Machine-learning estimates, not calculations

## Al2O3, Sn atom at an interstitial site, q = +2, corundum
ML-estimated HSE06 results
migration barrier: 2.48 eV

## ZnSe, vacancy-assisted La on Zn sites (with V_Zn) in the -1 charge state, zinc-blende
ML-predicted HSE06 results
migration barrier: 1.81 eV

## LiTaO3 in R3c, +1 state of mobile interstitial Mn, rhombohedral
ML-r2SCAN results
activation energy for migration: 1.24 eV

## rutile SnO2, Re(Sn) diffusing via V(Sn) in the -3 charge state
estimated r2SCAN results
migration enthalpy: 3.46 eV

## zinc-blende ZnS, interstitial vanadium diffusion, charge state +1
surrogate HSE results
migration barrier: 1.07 eV

## ZnO in P63mc, B on Zn moving with a neighbouring V_Zn, q = -1, wurtzite
ML-r2SCAN results
migration enthalpy: 2.04 eV

## diamond, C-site Sr with an adjacent C vacancy in charge state 0
ML-r2SCAN results
activation energy for migration: 9.07 eV

## BAs in F-43m, migration of interstitial Cu, zinc-blende, charge 0
surrogate r2SCAN results
kinetic barrier to long-range diffusion: 0.95 eV

## NiSi2 in Fm-3m, vacancy-mediated germanium diffusion, fluorite-type, on Si's site, paired with a vacancy of Si
estimated r2SCAN results
migration barrier: 1.63 eV

## In2O3, substitutional K on the In sublattice diffusing with a In vacancy carrying total charge -5, bixbyite
ML-predicted r2SCAN results
energy barrier for diffusion (excluding formation): 2.25 eV

## TaC in Fm-3m, C-site Sr with an adjacent C vacancy, rock-salt
estimated r2SCAN results
migration barrier: 3.96 eV

## garnet Y3Al5O12, +2 state of Co(i)
ML-estimated r2SCAN results
migration barrier: 0.7 eV

## 4H-SiC, N on interstitial sites [+2]
estimated HSE06 results
activation energy for migration: 2.61 eV

## ZrO2 in P21/c, migration of interstitial Ru, monoclinic, charge +2
ML-predicted r2SCAN results
hopping barrier for long-range diffusion: 3.47 eV

## CaF2 in Fm-3m, interstitial Ge diffusion, fluorite-type, charge 0
surrogate HSE06 results
migration barrier: 0.84 eV

## GaAs, As-site F with an adjacent As vacancy [+1], zinc-blende
ML-predicted r2SCAN results
migration barrier: 2.53 eV

## AlN, Ta_Al–V_Al pair [-1], wurtzite
ML-estimated r2SCAN results
migration energy: 3.04 eV

## zircon, ZrSiO4, Br(i)^+3
surrogate r2SCAN results
kinetic barrier to long-range diffusion: 1.08 eV

## SnO in P4/nmm, interstitial arsenic diffusion, tetragonal, charge +5
estimated HSE06 results
migration energy: 1.37 eV

## germanium, +3 state of Lu substituting Ge and migrating via a Ge vacancy
ML-HSE06 results
migration barrier: 1.73 eV

## Y2O3 in Ia-3, migration of interstitial sulfur, bixbyite, charge -2
ML-HSE06 results
migration barrier: 1.69 eV

## GeO2 in P42/mnm, vacancy-mediated S_O (V_O partner) [+2], rutile
ML-r2SCAN results
migration barrier: 2.58 eV

## hafnon, HfSiO4, Au on interstitial sites in the +2 charge state
ML-HSE06 results
rate-limiting migration barrier: 0.56 eV

## Cu2O, Mo interstitial carrying total charge +3, cuprite
estimated r2SCAN results
rate-limiting migration barrier: 1.26 eV

## Ga2O3 in C2/m, Si interstitial carrying total charge +2, β-phase
estimated r2SCAN results
migration barrier: 1.08 eV

## tetragonal SrTiO3, interstitial F atom, q = -1
estimated HSE06 results
diffusion barrier: 0.85 eV

## ZnTe in F-43m, vacancy-mediated Mg_Zn (V_Zn partner) [-2], zinc-blende
ML-predicted r2SCAN results
diffusion barrier: 1.3 eV

## zinc-blende CdTe, interstitial N carrying total charge -1
ML-predicted r2SCAN results
migration energy: 1.04 eV

## TiO2 in I41/amd, Zn migration by the vacancy mechanism, anatase, on Ti's site, paired with a vacancy of Ti, charge -6
ML-estimated r2SCAN results
long-range migration barrier: 2.08 eV

## α-quartz SiO2, -1 state of diffusing Cu interstitials
ML-predicted HSE06 results
hopping barrier for long-range diffusion: 0.21 eV

## BeO, Cu in interstitial configuration in the -1 charge state, wurtzite
ML-r2SCAN results
long-range migration barrier: 0.69 eV

## Hf0.5Zr0.5O2 in hafnia's polar orthorhombic form, with Hf and Zr in alternate (001) planes, Cu atom at an interstitial site in charge state +1
estimated r2SCAN results
migration enthalpy: 1.16 eV